{"formula": "CsEu5Ta4Nb2O18", "sg": "Pmmm, no. 47", "xc": "ML-GGA-PBEsol", "K0 [GPa]": 158}
{"formula": "Nb4ON3", "sg": "R-3m, no. 166", "xc": "ML-r2SCAN meta-GGA", "K0 [GPa]": 293}
{"formula": "dipotassium ditungstate", "sg": "P-1, no. 2", "xc": "ML-r2SCAN meta-GGA", "K0 [GPa]": 38}
{"formula": "ZrCu4Sn", "sg": "F-43m", "xc": "ML-r2SCAN meta-GGA", "K0 [GPa]": 140}
{"formula": "Cs2NaCrF6", "sg": "R-3m, no. 166", "xc": "ML-r2SCAN+U", "K0 [GPa]": 39}
{"formula": "Ba5CdSb2P2", "sg": "P-1", "xc": "ML-r2SCAN meta-GGA", "K0 [GPa]": 30}
{"formula": "AlSnRu4", "sg": "P6/mmm, no. 191", "xc": "ML-r2SCAN meta-GGA", "K0 [GPa]": 221}
{"formula": "ZrPdPtGa", "sg": "F-43m, no. 216", "xc": "ML-r2SCAN meta-GGA", "K0 [GPa]": 167}
{"formula": "Li3In3SiTe4Se4", "sg": "Pc, no. 7", "xc": "ML-r2SCAN+rVV10", "K0 [GPa]": 28}
{"formula": "Y2GaHg2Pd", "sg": "P4/mmm", "xc": "ML-r2SCAN meta-GGA", "K0 [GPa]": 82}
{"formula": "Cu3Ni2SbO6", "sg": "P2_1, no. 4", "xc": "ML-r2SCAN+U", "K0 [GPa]": 141}
{"formula": "C3H6NNaO4", "sg": "P2_1/c, no. 14", "xc": "ML-r2SCAN+rVV10", "K0 [GPa]": 22}
{"formula": "Co10Ni3Si30", "sg": "R-3m, no. 166", "xc": "ML-r2SCAN meta-GGA", "K0 [GPa]": 181}
{"formula": "Zr3Au2Zn4", "sg": "C2/m, no. 12", "xc": "ML-r2SCAN meta-GGA", "K0 [GPa]": 124}
{"formula": "Ta2CoB6", "sg": "P6/mmm, no. 191", "xc": "ML-GGA-PBEsol", "K0 [GPa]": 308}
{"formula": "CsZnF4", "sg": "P4/mmm, no. 123", "xc": "ML-r2SCAN meta-GGA", "K0 [GPa]": 54}